Neural-network predictions for materials that may not exist:

Ga2Ag3Ba (space group P6/mmm) by ML-DFT (r2SCAN) -> stiffness coefficient c44 24 GPa
Pd13S2 (space group P-1) by ML-DFT (r2SCAN) -> stiffness coefficient c44 33 GPa
La4Mn3CoSi4 (space group P-4m2) by ML-DFT (r2SCAN) -> stiffness coefficient c44 40 GPa
Ti2Ca6ON (space group Fm-3m) by ML-DFT (r2SCAN) -> stiffness coefficient c44 41 GPa
Sn19H16F2O4 (space group P1) by ML-r2SCAN+rVV10 -> stiffness coefficient c44 10 GPa
Nb2Hf3Pt4 (space group P-3m1) by ML-DFT (r2SCAN) -> stiffness coefficient c44 55 GPa
Cu2OSe (space group I-42d) by ML-DFT (r2SCAN) -> stiffness coefficient c44 27 GPa
MoTi3N4 (space group P1) by ML-DFT (r2SCAN) -> stiffness coefficient c44 173 GPa
Ta9IrB6 (space group I4/m) by ML-DFT (r2SCAN) -> stiffness coefficient c44 201 GPa
AuTa2S5 (space group C2/m) by ML-DFT (r2SCAN) -> stiffness coefficient c44 21 GPa
Ba9Na14K4O18 (space group P4mm) by ML-r2SCAN+rVV10 -> stiffness coefficient c44 22 GPa
Y3LaSb4 (space group Cmmm) by ML-r2SCAN+rVV10 -> stiffness coefficient c44 37 GPa
Pt3Sn4Ag4Y6La8 (space group I4/mmm) by ML-DFT (r2SCAN) -> stiffness coefficient c44 25 GPa
Sn3YIr2Cu2 (space group Cm) by ML-DFT (r2SCAN) -> stiffness coefficient c44 57 GPa
Au3Cs3Sb2 (space group R-3m) by ML-r2SCAN+rVV10 -> stiffness coefficient c44 8 GPa
RhRaSiGe (space group P4/nmm) by ML-DFT (r2SCAN) -> stiffness coefficient c44 20 GPa
La3SeAg2 (space group P4/mmm) by ML-DFT (r2SCAN) -> stiffness coefficient c44 18 GPa
CuNiSc6 (space group I4/mmm) by ML-DFT (r2SCAN) -> stiffness coefficient c44 47 GPa
Y2Zn3Ga9Pd2 (space group Pcca) by ML-DFT (r2SCAN) -> stiffness coefficient c44 48 GPa
W2CuLaO8 (space group P-1) by ML-DFT (r2SCAN) -> stiffness coefficient c44 41 GPa
Sn6InBiTe8 (space group Immm) by ML-r2SCAN+rVV10 -> stiffness coefficient c44 22 GPa
C2H8Ag2N8O8 (space group P-1) by ML-r2SCAN+rVV10 -> stiffness coefficient c44 12 GPa
Y2ScDyO6 (space group P21/c) by ML-DFT (r2SCAN) -> stiffness coefficient c44 84 GPa
Ga5AgO8 (space group P-42m) by ML-r2SCAN+rVV10 -> stiffness coefficient c44 23 GPa